Approximate values: calculated results with some random noise added.

Approximate HSE06 predicts the transition level below conduction band (+2/0) for S on P's site next to a vacancy of P in zinc-blende GaP (F-43m) (remark: the host may rearrange around S_P–v_P(0); S_P–v_P can rearrange into a lower defect) to be 1.6 eV.
Based on approximate r2SCAN, the transition level above valence band (+2/+1) for the complex formed by the N vacancy and substitutional O on the N site (VN–ON) in h-BN (remark: O_N–v_N(+1) has rearranged away from the named sites; O_N–v_N can rearrange into a lower defect) is estimated at 1.84 eV.
Modelling Be on Al's site next to Mg on Al's site in wurtzite AlN (P63mc) with approximate r2SCAN, one finds that the transition level above valence band (-1/-2) is 1.6 eV.
For an interfacial As_Ge or As_Si defect in the Si₀.₅Ge₀.₅/Si(111) heterostructure (sheet concentration of 1.95×10¹⁴ atoms/cm²) (remark: the alloy is an ordered stand-in), the approximate HSE06 segregation energy (from the interior of Si0.5Ge0.5) is about -0.11 eV.
In this work, the electron barrier for a tetragonal TiAl (101)/perovskite GdScO₃ (110) Schottky contact (remark: this method failed a lab check: a barrier's change between two metals on one substrate; 4f levels left out) at the approximate r2SCAN+rVV10 with HSE06 band edges level is about 1.6 eV.
Next is MgS/ZnMgSe (68.75% Zn) on a (001) GaAs substrate, where approximate HSE06 + SOC puts the electron barrier from the first layer into the second at -0.42 eV.
The migration barrier (in all three dimensions) obtained with approximate HSE06 for Clᵢ migration in zinc-blende GaAs (F-43m, 1- charge state) is 1.28 eV.
The approximate r2SCAN prediction for the migration barrier (along [1 0 1]) of Taᵢ migration in monoclinic HfO₂ (P2₁/c, 2+ charge state, unpaired electrons: 1) is about 2.1 eV.
Based on approximate r2SCAN, the vacancy formation energy for diffusion of the Au(Ir)-V(Ir) complex in fcc Ir (Fm-3m) is estimated at about 1.46 eV.
Within the approximate HSE06 approximation, the transition level above valence band (0/-1) for the complex formed by substitutional Si on the Al site and substitutional C on the O site (SiAl–CO) in alpha-Al₂O₃ takes the value about 3.97 eV.
Note on a Σ7 (123) boundary in molybdenum with carbon occupying interstitial position 1: segregation energy per defect with approximate LDA (VASP, on a learned potential's structure) is about -1.78 eV.
Applied to substitutional Ga on Si site 1 (3 Ti and 3 Si neighbors) in layer 1 of the a-Ti₀.₅₀Si₀.₅₀/Si interface (sample 11), approximate r2SCAN (VASP, unrelaxed) gives the segregation energy from the bulk as about -0.9 eV.
[approximate r2SCAN+rVV10 with HSE06 band edges] The valence offset (film less substrate) for a film of rhombohedral BaTiO₃ (11-20) on cubic InP (110) is about -3.27 eV.
The solute-vacancy binding energy (positive if they attract) for diffusion of the Cu(W)-V(W) complex in bcc W (Im-3m), according to approximate r2SCAN, is 0.20 eV.
